Gd3SSi (space group I4/mcm, no. 140), neutral sulfur vacancy (VS), under sulfur-rich conditions by ML-r²SCAN → formation energy E_f 5.0 eV
La2Si2O7 (space group P1), neutral Si vacancy, Si-rich by ML-r²SCAN → formation energy E_f 11.8 eV
Li3BaHoO4 (space group P2_1/m, no. 11), neutral oxygen vacancy (VO), under oxygen-rich conditions by ML-r²SCAN → formation energy E_f 6.8 eV
Ho2Ir3Ga9 (space group Cmcm, no. 63), neutral gallium vacancy (VGa), under gallium-rich conditions by ML-r²SCAN → formation energy E_f 1.7 eV
Mn4Ir3RuO16 (space group Cm, no. 8), neutral oxygen vacancy (VO), under oxygen-rich conditions by ML-r²SCAN → formation energy E_f 2.6 eV
CaSiO3 (space group P21/c), neutral Si vacancy, Si-rich by ML-r²SCAN → formation energy E_f 12.6 eV
ReH7C2O5 (space group P-1, no. 2), neutral oxygen vacancy (VO), under oxygen-rich conditions by ML-r²SCAN → formation energy E_f 3.4 eV
GeAl2O4 (space group Ama2), neutral O vacancy, O-rich by ML-r²SCAN → formation energy E_f 5.7 eV